Compound; Method; Remark; Result
TiS deposited on SiGe (110); ML-r²SCAN; -; interface energy 1.20 J/m²
Ca(111) on LaOBr(001) (matlockite structure); ML-r2SCAN+rVV10; this method failed a lab check; work of separation 0.32 J/m²
SrSnO₃/Ba₀.₅Ca₀.₅SnO₃ heterostructure on LaScO₃(001); an ML model of a dielectric-dependent hybrid + spin-orbit coupling; this method failed a lab check; electron barrier from the first layer into the second -0.34 eV
ZnTe/Zn₀.₂₅Cd₀.₇₅Se heterostructure on InP(001); ML-HSE06 + spin-orbit coupling; this method failed a lab check; hole barrier from the first layer into the second 0.95 eV